Output of a DFT surrogate for real and hypothetical materials.

## MgGa4NiAg6 in R3
ML-r²SCAN results
estimated energy gap: 0.00 eV

## Ni3Sn4 in C2/m
ML-r²SCAN results
estimated energy gap: 0.00 eV

## Sn2Ta3HS6 in P63/mcm
ML-r2SCAN+rVV10 results
estimated energy gap: 0.00 eV

## Sr2BN2I in I-4
ML-r²SCAN results
estimated energy gap: 3.26 eV